ML estimates for materials that may not exist (not first-principles results)

Formula & Symmetry & Case & Theory & Remark & Result \\
\hline
LiNaTe & P4/nmm, #129 & Na-site Sn, in the growth that favours it most & ML-r²SCAN+rVV10 with HSE06 band edges & further charges may be stable & energy of defect formation with the Fermi level at the gap centre 1.37 eV \\
Ag2BeSiSe4 & Pnma & Be on Si's site, in the growth that favours it most & ML-r²SCAN+rVV10 with HSE06 band edges & further charges may be stable & energy of defect formation with the Fermi level at the gap centre 0.39 eV \\
mercury(II) sulfide & F-43m, #216 & H interstitial, in the growth that favours it most & ML-r²SCAN+rVV10 with HSE06 band edges & further charges may be stable & energy of defect formation with the Fermi level at the gap centre 0.45 eV \\
Ga3AlP4 & I-42m & Si on Al's site & an ML model of the study of a defect (r²SCAN, against HSE06's band edges, with one trapped carrier's self-interaction removed) & further charges may be stable & E$_f$(defect) at E$_F$ = (E$_V$ + E$_C$)/2 for the most favorable chemical potentials 0.10 eV \\
BiSnAl$_3$KSb$_3$ & P3m1, #156 & Bi antisite on the Sn site, in the growth that favours it most & ML-r²SCAN+rVV10 with HSE06 band edges & further charges may be stable & energy of defect formation with the Fermi level at the gap centre 0.53 eV \\
CdSiAsP & I2$_1$2$_1$2$_1$, #24 & P-site O, in the growth that favours it most & ML-r²SCAN+rVV10 with HSE06 band edges & further charges may be stable & energy of defect formation with the Fermi level at the gap centre 2.17 eV \\
AlSiP$_3$ & Pnma, #62 & P-site C, in the growth that favours it most & ML-r²SCAN with HSE06 band edges & further charges may be stable & energy of defect formation with the Fermi level at the gap centre 1.90 eV \\
platinous sulfide & P4$_2$/m, #84 & H interstitial, in the growth that favours it most & ML-r²SCAN with HSE06 band edges & further charges may be stable & energy of defect formation with the Fermi level at the gap centre 0.69 eV \\
In$_2$GeS$_4$ & Pnma, #62 & native S interstitial, in the growth that favours it most & ML-r²SCAN+rVV10 with HSE06 band edges & further charges may be stable & energy of defect formation with the Fermi level at the gap centre 1.72 eV \\
BaB$_2$Se$_4$ & Cc, #9 & Se-site F, in the growth that favours it most & ML-r²SCAN+rVV10 with HSE06 band edges & further charges may be stable & energy of defect formation with the Fermi level at the gap centre 1.52 eV \\
Ga7InO12 & P-1 & interstitial Br & an ML model of the study of a defect (r²SCAN, against HSE06's band edges) & further charges may be stable & E$_f$(defect) at E$_F$ = (E$_V$ + E$_C$)/2 for the most favorable chemical potentials 5.57 eV \\
Rb3Sb & Fm-3m & Sb vacancy, in the growth that favours it most & ML-r²SCAN+rVV10 with HSE06 band edges & further charges may be stable & energy of defect formation with the Fermi level at the gap centre 0.42 eV \\
diantimony tritelluride & R-3m, #166 & Sb-site Ge, in the growth that favours it most & ML-r²SCAN+rVV10 with HSE06 band edges & further charges may be stable & energy of defect formation with the Fermi level at the gap centre -0.22 eV \\
MnCd$_7$Te$_8$ & F-43m, #216 & Na interstitial & an ML model of the study of a defect (r²SCAN+rVV10, against HSE06's band edges) & further charges may be stable & E$_f$(defect) at E$_F$ = (E$_V$ + E$_C$)/2 for the most favorable chemical potentials 0.22 eV \\
Ba$_4$Te$_3$Se & P-43m, #215 & Mg interstitial & an ML model of the study of a defect (r²SCAN+rVV10, against HSE06's band edges) & further charges may be stable & E$_f$(defect) at E$_F$ = (E$_V$ + E$_C$)/2 for the most favorable chemical potentials -0.21 eV \\
Zr$_7$Cd$_2$O$_{16}$ & R-3, #148 & missing O atom, in the growth that favours it most & ML-r²SCAN with HSE06 band edges & further charges may be stable & energy of defect formation with the Fermi level at the gap centre 0.69 eV \\
VCuO$_3$ & R-3, #148 & Cu-site Ho, in the growth that favours it most & ML-r²SCAN with HSE06 band edges & further charges may be stable & energy of defect formation with the Fermi level at the gap centre 1.56 eV \\
SrBi$_2$O$_7$B$_2$ & P6$_3$/m, #176 & native B interstitial, in the growth that favours it most & ML-r²SCAN with HSE06 band edges & further charges may be stable & energy of defect formation with the Fermi level at the gap centre 2.22 eV \\
SnNi$_2$Fe$_2$CdZnSe$_7$ & I-42m, #121 & Sn antisite on the Fe site, in the growth that favours it most & ML-r²SCAN with HSE06 band edges & further charges may be stable & energy of defect formation with the Fermi level at the gap centre 0.88 eV \\
ErNaO$_2$ & C2/c, #15 & O-site C, in the growth that favours it most & ML-r²SCAN with HSE06 band edges & further charges may be stable & energy of defect formation with the Fermi level at the gap centre 4.16 eV \\
Ga$_6$SrBa$_2$O$_{12}$ & F-43m, #216 & missing Sr atom, in the growth that favours it most & ML-r²SCAN with HSE06 band edges & further charges may be stable & energy of defect formation with the Fermi level at the gap centre 2.88 eV \\
SnZrS$_3$ & Pnma, #62 & Sn-site Pb, in the growth that favours it most & ML-r²SCAN+rVV10 with HSE06 band edges & further charges may be stable & energy of defect formation with the Fermi level at the gap centre 0.11 eV \\
Rb$_3$Al$_2$P$_3$O$_{12}$ & Cmc2$_1$, #36 & P antisite on the Al site, in the growth that favours it most & ML-r²SCAN with HSE06 band edges & further charges may be stable & energy of defect formation with the Fermi level at the gap centre 0.74 eV \\
Hf$_4$Ba$_5$S$_{13}$ & I4/mmm, #139 & S antisite on the Hf site, in the growth that favours it most & ML-r²SCAN+rVV10 with HSE06 band edges & further charges may be stable & energy of defect formation with the Fermi level at the gap centre 1.66 eV \\
Ga$_3$AgAs$_2$Se$_2$ & P-4m2, #115 & Se-site Zn, in the growth that favours it most & ML-r²SCAN with HSE06 band edges & further charges may be stable & energy of defect formation with the Fermi level at the gap centre 2.05 eV \\
dolomite-type MgSnB$_2$O$_6$ & - & O-site Cl, in the growth that favours it most & ML-r²SCAN with HSE06 band edges & further charges may be stable & energy of defect formation with the Fermi level at the gap centre 2.33 eV \\
In$_3$AgP$_2$Se$_2$ & P-4m2, #115 & P-site O, in the growth that favours it most & ML-r²SCAN+rVV10 with HSE06 band edges & further charges may be stable & energy of defect formation with the Fermi level at the gap centre 2.06 eV \\
Cs$_2$GeS$_3$ & Cmce, #64 & Cs-site Ba, in the growth that favours it most & ML-r²SCAN with HSE06 band edges & further charges may be stable & energy of defect formation with the Fermi level at the gap centre 0.43 eV \\
RbSiHSe$_3$ & C2/m, #12 & Si-site Al, in the growth that favours it most & ML-r²SCAN+rVV10 with HSE06 band edges & further charges may be stable & energy of defect formation with the Fermi level at the gap centre 0.18 eV \\
Fr2In2As2O & C2/m & interstitial As, in the growth that favours it most & ML-r²SCAN with HSE06 band edges & further charges may be stable & energy of defect formation with the Fermi level at the gap centre 1.54 eV \\
BeSnP2 & I-42d & Fe on Sn's site & an ML model of the study of a defect (r²SCAN, against HSE06's band edges) & further charges may be stable & E$_f$(defect) at E$_F$ = (E$_V$ + E$_C$)/2 for the most favorable chemical potentials 1.78 eV \\
Sc$_3$YO$_6$ & P2$_1$/m, #11 & Y-site Zr, in the growth that favours it most & ML-r²SCAN with HSE06 band edges & further charges may be stable & energy of defect formation with the Fermi level at the gap centre -1.36 eV \\